Rough figures, taken from calculations and perturbed at random.

For a defect pair of germanium replacing lanthanum and an oxygen interstitial in A-type lanthana (remark: the host may rearrange around O_i(+2)), approximate r2SCAN meta-GGA gives the binding energy E$_b$ (positive if bound) for Ge$_\text{La}^{+1}$ + O$_\text{i}^{+2}$ -> (Ge$_\text{La}$-O$_\text{i}$)$^{+3}$ as about 0.2 eV.
According to approximate HSE06 hybrid DFT, the binding energy E$_b$ (positive if bound) for Au$_\text{Si}^{-1}$ + Te$_\text{Si}^{0}$ -> (Au$_\text{Si}$-Te$_\text{Si}$)$^{-1}$ for a defect pair of a substitutional gold impurity and a substitutional tellurium impurity in diamond cubic silicon (Fd$\bar{3}$m, No. 227) equals about 2.18 eV.
System: a defect pair of strontium replacing lanthanum and a vacant aluminum site in rhombohedral LAO; functional: approximate r2SCAN meta-GGA; binding energy E$_b$ (positive if bound) for Sr$_\text{La}^{-1}$ + Va$_\text{Al}^{-3}$ -> (Sr$_\text{La}$-Va$_\text{Al}$)$^{-4}$: about -0.60 eV.
We report the approximate HSE06 hybrid DFT binding energy E$_b$ (positive if bound) for Re$_\text{W}^{0}$ + Va$_\text{W}^{-2}$ -> (Re$_\text{W}$-Va$_\text{W}$)$^{-2}$ for a defect pair of rhenium replacing tungsten and a vacant tungsten site in 2H-tungsten diselenide (remark: the donor level of Re_W is probably too deep) as about 1.31 eV.
Note that the approximate r2SCAN meta-GGA binding energy E$_b$ (positive if bound) for B$_\text{Si}^{0}$ + P$_\text{Si}^{+1}$ -> (B$_\text{Si}$-P$_\text{Si}$)$^{+1}$ for a defect pair of boron replacing silicon and phosphorus replacing silicon in β-silicon nitride is -0.11 eV.
At the approximate HSE06 hybrid DFT level, the binding energy E$_b$ (positive if bound) for Fermi energy at the conduction band edge for a defect pair of magnesium replacing hafnium and silicon replacing hafnium in monoclinic hafnia (P2$_1$/c, No. 14) (remark: some electrons of Mg_Hf–Si_Hf(-4) may be the host's own; Mg_Hf–Si_Hf(-4) may not be converged; some electrons of Si_Hf(-2) may be the host's own) is 0.00 eV.
This section concerns a defect pair of oxygen replacing carbon and an interstitial oxygen atom in 4H-silicon carbide, whose binding energy E$_b$ (positive if bound) for O$_\text{C}^{0}$ + O$_\text{i}^{0}$ -> (O$_\text{C}$-O$_\text{i}$)$^{0}$ in approximate r2SCAN meta-GGA is 5.19 eV.
The approximate HSE06 hybrid DFT result for the binding energy E$_b$ (positive if bound) for Fermi energy at mid-gap of a defect pair of yttrium replacing aluminum and zirconium replacing aluminum in alpha-aluminum oxide (R$\bar{3}$c, No. 167) is about 0.43 eV.
The approximate HSE06 hybrid DFT binding energy E$_b$ (positive if bound) for Fermi energy at mid-gap for Ca on La's site next to F on O's site in rhombohedral LaAlO3 (R-3c) is -0.02 eV.
The approximate r2SCAN meta-GGA functional places the binding energy E$_b$ (positive if bound) for Nb$_\text{Hf}^{-1}$ + Sr$_\text{Hf}^{-2}$ -> (Nb$_\text{Hf}$-Sr$_\text{Hf}$)$^{-3}$ for a defect pair of niobium replacing hafnium and strontium replacing hafnium in monoclinic hafnia (P2$_1$/c, No. 14) at -0.43 eV.
